NbPd2Te3 homobilayer
functional: ML-r2SCAN+rVV10
remark: this method failed a lab check
work of separation: 0.38 J/m²

Cd2Al2S5 homobilayer
functional: ML-r2SCAN+rVV10
remark: this method failed a lab check
work of separation: 0.30 J/m²

P2O3 homobilayer
functional: ML-r2SCAN+rVV10
remark: this method failed a lab check
work of separation: 0.21 J/m²

bilayer ZrTe
functional: ML-r2SCAN+rVV10
remark: this method failed a lab check
work of separation: 0.49 J/m²

bilayer WSe2
functional: ML-r2SCAN+rVV10
remark: this method failed a lab check
work of separation: 0.35 J/m²

LuSe3 homobilayer
functional: ML-r2SCAN+rVV10
remark: this method failed a lab check
work of separation: 0.39 J/m²

bilayer RhNiS4
functional: ML-r2SCAN+rVV10
remark: this method failed a lab check
work of separation: 0.73 J/m²

bilayer Zn2In2S5
functional: ML-r2SCAN+rVV10
remark: this method failed a lab check
work of separation: 0.52 J/m²

bilayer TiOTe2
functional: ML-r2SCAN+rVV10
remark: this method failed a lab check
work of separation: 0.36 J/m²

ThSe2 homobilayer
functional: ML-r2SCAN+rVV10
remark: this method failed a lab check
work of separation: 0.31 J/m²

OsZnSO6 homobilayer
functional: ML-r2SCAN+rVV10
remark: this method failed a lab check
work of separation: 0.43 J/m²

ZrNbSe4 homobilayer
functional: ML-r2SCAN+rVV10
remark: this method failed a lab check
work of separation: 0.34 J/m²

Bi3SI7 homobilayer
functional: ML-r2SCAN+rVV10
remark: this method failed a lab check
work of separation: 0.21 J/m²

LuI3 homobilayer
functional: ML-r2SCAN+rVV10
remark: this method failed a lab check
work of separation: 0.18 J/m²

bilayer TiCl2
functional: ML-r2SCAN+rVV10
remark: this method failed a lab check
work of separation: 0.20 J/m²

1T-Nb2SeS2 homobilayer
functional: ML-r2SCAN+rVV10
remark: this method failed a lab check
work of separation: 0.38 J/m²